Estimates for ideal, clean interfaces

compound & method & remark & work of separation [J/m²] \\
\hline
monoclinic TaSb2(20-1)/rhombohedral RhF3(01-12) interface & ML-r2SCAN+rVV10 & this method failed a lab check: work of separation & 1.55 \\
face-centered cubic Al(110)/cubic Laves phase NdMg2(110) interface & ML-r2SCAN+rVV10 & - & 2.07 \\
orthorhombic Pd7Se4(100)/trigonal Ti2O(0001) interface & ML-r2SCAN+rVV10 & - & 4.3 \\
Sb(0001)/SnO2-terminated BaSnO3(001) (cubic perovskite structure) & ML-r2SCAN+rVV10 & this method failed a lab check: a work of adhesion's change between two substrates & 0.61 \\
P6/mmm LaCu2(10-10) on P6/mmm TaB2(10-12) & ML-r2SCAN+rVV10 & - & 3.07 \\
tetragonal MoO2(101)/orthorhombic CaTi2O4(001) interface & ML-r2SCAN+rVV10 & - & 2.94 \\
orthorhombic CrB(021)/orthorhombic AuSn4(001) interface & ML-r2SCAN+rVV10 & - & 2.86 \\
cubic antiperovskite Na3OCl(110)/yellow TlI(001) interface & ML-r2SCAN+rVV10 & - & 0.73 \\
P6/mmm TaB2(10-12) on Pm-3m MgAu(110) & ML-r2SCAN+rVV10 & - & 2.48 \\
P63/mmc CuAlO2(10-10) on I41/amd ScVO4(101) & ML-r2SCAN+rVV10 & - & 1.06 \\
cubic Fe4N(100)/hexagonal Cr2AlC(0001) interface & ML-r2SCAN+rVV10 & - & 5.48 \\
I4/mmm WSi2(001) on P63/mmc Sr(10-11) & ML-r2SCAN+rVV10 & - & 2.38 \\
tetragonal Cr5B3(001)/trigonal Ni2In3(0001) interface & ML-r2SCAN+rVV10 & - & 3.33 \\
cubic Laves phase YRh2(100)/hexagonal Tc(10-10) interface & ML-r2SCAN+rVV10 & - & 3.85 \\
orthorhombic Nb2C(201)/tetragonal Ba2ZrO4(001) interface & ML-r2SCAN+rVV10 & this method failed a lab check: work of separation & 1.17 \\
monoclinic Ni3Sn4(100)/tetragonal TiAl3(112) interface & ML-r2SCAN+rVV10 & - & 3.01 \\
hexagonal Ru(10-10)/cubic La(100) interface & ML-r2SCAN+rVV10 & - & 3.99 \\
B2 LiTl(111)/rhombohedral ZnSnF6(01-12) interface & ML-r2SCAN+rVV10 & this method failed a lab check: work of separation & 1.13 \\
half-Heusler TmNiSb(110)/hexagonal SrCuAs(10-10) interface & ML-r2SCAN+rVV10 & - & 1.41 \\
rhombohedral MgCO3(10-14)/rhombohedral ScBO3(10-14) interface & ML-r2SCAN+rVV10 & - & 1.92 \\
γ-Ni(111)/tetragonal Hf3Ge2(111) interface & ML-r2SCAN+rVV10 & - & 3.82 \\
yellow TlI(010)/monoclinic TiS3(001) interface & ML-r2SCAN+rVV10 & - & 0.31 \\
tetragonal Mo5Si3(100)/orthorhombic Nb5B6(010) interface & ML-r2SCAN+rVV10 & - & 4.78 \\
hexagonal close-packed Lu(0001)/hexagonal WN(10-12) interface & ML-r2SCAN+rVV10 & - & 3.95 \\